amorphous germanium-silicon-selenium (30 at.% Ge, 28 at.% Si and 42 at.% Se) was studied in ML-r2SCAN+rVV10 (remark: a learned potential made the glass), where its modulus of elasticity equals 39.4 GPa.
Within ML-r2SCAN+rVV10, amorphous arsenic-phosphorus-tellurium (10 at.% As, 57 at.% P and 33 at.% Te) (remark: a learned potential made the glass) is found to have a modulus of elasticity of 24.2 GPa.
Within ML-r2SCAN+rVV10, amorphous germanium-antimony-sulfur (55 at.% Ge, 16 at.% Sb and 29 at.% S) (remark: a learned potential made the glass) is found to have a modulus of elasticity of 48.5 GPa.
Within ML-r2SCAN+rVV10, amorphous In58W21Ge14Al7 oxide (remark: a learned potential made the glass) is found to have a modulus of elasticity of 85 GPa.
Within ML-r2SCAN+rVV10, amorphous silver-hafnium-antimony (76 at.% Ag, 2 at.% Hf and 22 at.% Sb) (remark: a learned potential made the glass) is found to have a modulus of elasticity of 50.5 GPa.
amorphous Al-Nb-In-O (cation ratio Al:Nb:In = 47:40:13) was studied in ML-r2SCAN+rVV10 (remark: a learned potential made the glass), where its modulus of elasticity equals 109 GPa.
Within ML-r2SCAN+rVV10, amorphous La-Hf-Te-Sr-O (cation ratio La:Hf:Te:Sr = 59:19:13:9) (remark: a learned potential made the glass) is found to have a modulus of elasticity of 77 GPa.
amorphous W41Zn31As28 oxide was studied in ML-r2SCAN+rVV10 (remark: a learned potential made the glass), where its modulus of elasticity equals 44.2 GPa.